Compound	Symmetry	Method	n∞
TlTi2Cl6	C2/m	ML-r²SCAN+U+rVV10 shifted to the HSE06 gap	2.22
LiPrO2	I41/amd	ML-r²SCAN shifted to the HSE06 gap	1.92
Zn2BiNbO6	P21/m	ML-r²SCAN+U shifted to the HSE06 gap	2.25
Rb2SiTe2S	P-1	ML-r²SCAN+rVV10 shifted to the HSE06 gap	2.10
YAuSnTe3	Pnma	ML-r²SCAN+rVV10 shifted to the HSE06 gap	3.88
YScGa3H2Br3F4	P21/c	ML-r²SCAN+rVV10 shifted to the HSE06 gap	2.04
Cs2CuBr7	I4/mmm	ML-r²SCAN+rVV10 shifted to the HSE06 gap	2.92
CaIn2Ag2PdF12	P21/c	ML-r²SCAN shifted to the HSE06 gap	1.589
Mg3TeO6	R-3	ML-r²SCAN shifted to the HSE06 gap	1.75
SrZrGeO5	C2/c	ML-r²SCAN+rVV10 shifted to the HSE06 gap	1.85
Sr3MgTa2O9	P-3m1	ML-r²SCAN shifted to the HSE06 gap	1.98
SrGeSe2	Pm	ML-r²SCAN+rVV10 shifted to the HSE06 gap	3.04